Output of a DFT surrogate for materials that may not exist (not first-principles results).

compound  method  remark  static dielectric constant
amorphous Mg33Si10Se57  ML-r²SCAN  a learned potential made the glass  10.0
melt-quenched amorphous P0.7Ti0.16Hf0.11La0.03O2.33  ML-r²SCAN  a learned potential made the glass  8.3
melt-quenched amorphous Si0.57Te0.43  ML-r²SCAN  a learned potential made the glass  12.0
melt-quenched amorphous Se-S (25 at.% S, balance Se)  ML-r²SCAN  a learned potential made the glass  6.94
melt-quenched amorphous Zn0.37In0.35Al0.28O1.32  ML-r²SCAN  a learned potential made the glass  12.7
melt-quenched amorphous C-Si-N (37 at.% Si and 12 at.% N, balance C, density 2.800 g/cm³)  ML-r²SCAN  a learned potential made the glass  12.4
melt-quenched amorphous Si0.94Te0.06Ox  ML-r²SCAN  a learned potential made the glass  4.07
melt-quenched amorphous In0.46Li0.37Bi0.17O1.13  ML-r²SCAN  a learned potential made the glass  16.4
melt-quenched amorphous Y0.63Ca0.37O1.32  ML-r²SCAN  a learned potential made the glass  16.3
melt-quenched amorphous Y0.66Ti0.34O1.67  ML-r²SCAN  a learned potential made the glass  21.1
melt-quenched amorphous silicon aluminum oxynitride (Si0.8Al0.2O0.568N0.888)  ML-r²SCAN  a learned potential made the glass  7.6
melt-quenched amorphous Ti0.33Zr0.26La0.23W0.18O2.06  ML-r²SCAN  a learned potential made the glass  22.2
melt-quenched amorphous Ti0.45Zr0.34Nb0.21O2.1  ML-r²SCAN  a learned potential made the glass  26.5
amorphous In72Sn19Mg6Ga3 oxide  ML-r²SCAN  a learned potential made the glass  15.6
amorphous Sn70Ta19Sb11 oxide  ML-r²SCAN  a learned potential made the glass  15.2
amorphous In2O3–WO3–Ta2O5 (71.7 mol% In2O3, 23 mol% WO3, 5.3 mol% Ta2O5)  ML-r²SCAN  a learned potential made the glass  17.6
melt-quenched amorphous Se0.71Zr0.29  ML-r²SCAN  a learned potential made the glass  19.0
amorphous Zn56S36Al8 oxide  ML-r²SCAN  a learned potential made the glass  8.5
melt-quenched amorphous silicon magnesium zirconium yttrium oxynitride (Si0.59Mg0.28Zr0.08Y0.05O0.795N0.6)  ML-r²SCAN  a learned potential made the glass  10.0
melt-quenched amorphous In0.58Si0.22Hf0.2O1.71  ML-r²SCAN  a learned potential made the glass  13.7
amorphous Zr29Sc29Al22Hf20 oxynitride with 22% N  ML-r²SCAN  a learned potential made the glass  20.8
melt-quenched amorphous InGaSnOx (In:Ga:Sn = 52:36:12)  ML-r²SCAN  a learned potential made the glass  14.5
melt-quenched amorphous Al0.37Nb0.34La0.29O1.84  ML-r²SCAN  a learned potential made the glass  18.0
melt-quenched amorphous Ta0.69Y0.2Ga0.11O2.19  ML-r²SCAN  a learned potential made the glass  17.6